Estimates from a network trained on simulations for possibly hypothetical materials

formula & symmetry & system & functional & result \\
\hline
YSc3Te6 & P21/m & at 300 K & ML-r2SCAN+rVV10 & lattice thermal conductivity κ$_{pure}$ of isotopically pure material 1.72 W m-1 K-1 \\
Ca$_2$Ge$_3$O$_8$ & P2$_1$/c, no. 14 & absolute temperature 300 K & ML-DFT (r2SCAN) & lattice thermal conductivity κ$_{pure}$ of isotopically pure material 3.03 W m-1 K-1 \\
Fr2NaAs & P63/mmc & - & ML-DFT (r2SCAN) & κ$_L$ (avg., isotopically pure, 300 K, r2SCAN-BTE) 0.60 W m-1 K-1 \\
Cr$_2$ReO$_6$ & P4$_2$/mnm, no. 136 & absolute temperature 300 K & ML-r2SCAN+U & lattice thermal conductivity κ$_{pure}$ of isotopically pure material 37 W m-1 K-1 \\
Ba$_2$MnO$_6$W & #14 & temp. 300 K & ML-r2SCAN+U & lattice thermal conductivity κ$_{pure}$ of isotopically pure material 2.35 W m-1 K-1 \\
PtS$_2$ & I$\bar{4}$, no. 82 & temperature: 300 & ML-DFT (r2SCAN) & κ$_L$ (avg., isotopically pure, 300 K, r2SCAN-BTE) 54 W m-1 K-1 \\
CdAl$_2$O$_4$ & Fd$\bar{3}$m, no. 227 & - & ML-DFT (r2SCAN) & κ$_L$ (avg., isotopically pure, 300 K, r2SCAN-BTE) 13.1 W m-1 K-1 \\
KNaCaSiTe4 & P21 & temperature: 300 & ML-DFT (r2SCAN) & κ$_L$ (avg., isotopically pure, 300 K, r2SCAN-BTE) 0.42 W m-1 K-1 \\